crystal & symmetry & case & method & result \\
\hline
NiCdO$_{2}$ & No. 166 & at 300 K & ML-r²SCAN+U & isotopically pure lattice thermal conductivity 11 W/(m K) \\
In$_{2}$AgRbSe$_{4}$ & No. 193 & temperature: 300 & ML-r²SCAN+rVV10 & mean lattice thermal conductivity with one isotope of each element at 300 K by the Boltzmann equation in r2SCAN 1.0 W/(m K) \\